Within ML-r2SCAN and r2SCAN+rVV10, Tl2GeS3 [P-1] is found to have an electronic permittivity of 6.8.
Within ML-r2SCAN+rVV10, a (011) slab of Sc2HfO5 [No. 63] is found to have a surface energy of 1.3 J/m2.
Within ML-DFT (r2SCAN), Pa7V7FeO28F11 [C2/m] is found to have a predicted band gap of 0.1 eV.
Within ML-DFT (r2SCAN), crystalline MoAlC2 on amorphous Al2O3 (remark: a learned potential made the glass) is found to have a unrelaxed work of separation of 2.0 J/m².